Estimates for ideal, clean interfaces

compound  functional  remark  result
CuAu(101)/LaScO3(001) (orthorhombic perovskite structure) interface  ML-estimated r²SCAN+rVV10  this method failed a lab check: a work of adhesion's change between two substrates  interface separation energy 1.06 J/m2
P-3m1 Zr5Te6(10-10) on P63/mmc Zn(0001)  ML-estimated r²SCAN+rVV10  -  work of separation per unit area 0.72 J/m2
I41/amd Sn(110) on R3c LiNbO3(11-20)  ML-estimated r²SCAN+rVV10  this method failed a lab check: work of separation  work of separation per unit area 0.45 J/m2
orthorhombic Cu2GeTe3(010) on stannite Cu2CdGeTe4(001)  ML-estimated r²SCAN+rVV10  this method failed a lab check: work of separation  work of separation per unit area 0.36 J/m2
tetragonal Nb3B2(111) on antifluorite Ir2P(111)  ML-estimated r²SCAN+rVV10  -  work of separation per unit area 4.48 J/m2
hexagonal WSe2(0001) on rock-salt HoN(100)  ML-estimated r²SCAN+rVV10  -  work of separation per unit area 0.46 J/m2
Sr(111)/B-terminated MgB2(10−14) (aluminium diboride structure) interface  ML-estimated r²SCAN+rVV10  this method has passed no lab check, and failed one on pairs that react  interface separation energy 1.75 J/m2
fcc Cu(110) on cubic PbSe(111)  ML-estimated r²SCAN+rVV10  this method failed a lab check: work of separation  work of separation per unit area 1.26 J/m2
cubic InP(110) on tetragonal ZnSiAs2(101)  ML-estimated r²SCAN+rVV10  -  work of separation per unit area 0.93 J/m2
Fm-3m CaF2(110) on Cmcm DyCl3(010)  ML-estimated r²SCAN+rVV10  -  work of separation per unit area 0.24 J/m2
hexagonal Nb3Te4(10-10) on kesterite Cu2ZnSnS4(001)  ML-estimated r²SCAN+rVV10  this method failed a lab check: work of separation  work of separation per unit area 1.03 J/m2
antifluorite Ir2P(110) on rhombohedral BiAlO3(11-20)  ML-estimated r²SCAN+rVV10  this method failed a lab check: work of separation  work of separation per unit area 1.76 J/m2
hexagonal La(0001) on orthorhombic HfSi2(001)  ML-estimated r²SCAN+rVV10  -  work of separation per unit area 2.73 J/m2
hexagonal C(0001) on B2 TiRe(100)  ML-estimated r²SCAN+rVV10  -  work of separation per unit area 2.04 J/m2
P3121 IrGe4(10-11) on C2/m Ni3Sn4(001)  ML-estimated r²SCAN+rVV10  -  work of separation per unit area 1.66 J/m2
B2 TbMg(110) on monoclinic ZrTe3(10-1)  ML-estimated r²SCAN+rVV10  -  work of separation per unit area 1.93 J/m2
Ni(001)/IrO2(110) (rutile structure) interface  ML-estimated r²SCAN+rVV10  this method has passed no lab check, and failed one on pairs that react  interface separation energy 3.15 J/m2
R-3m CuAlO2(01-12) on P-43m Cu3TaSe4(100)  ML-estimated r²SCAN+rVV10  -  work of separation per unit area 0.58 J/m2
hexagonal Nb5N6(10-10) on hexagonal LaZn5(10-10)  ML-estimated r²SCAN+rVV10  -  work of separation per unit area 2.79 J/m2
Fm-3m LaH2(111) on P213 RuSi(100)  ML-estimated r²SCAN+rVV10  this method failed a lab check: work of separation  work of separation per unit area 2.78 J/m2
rhombohedral NdAlO3(10-11) on orthorhombic BaSiO3(001)  ML-estimated r²SCAN+rVV10  -  work of separation per unit area 1.2 J/m2
tetragonal YSi2(001) on α-SrUO4(01-12)  ML-estimated r²SCAN+rVV10  this method failed a lab check: work of separation  work of separation per unit area 1.31 J/m2
Fm-3m Au(110) on P-6m2 WC(10-10)  ML-estimated r²SCAN+rVV10  -  work of separation per unit area 2.55 J/m2
orthorhombic antiperovskite Sr3SiO(010) on cubic CaTe(100)  ML-estimated r²SCAN+rVV10  -  work of separation per unit area 0.71 J/m2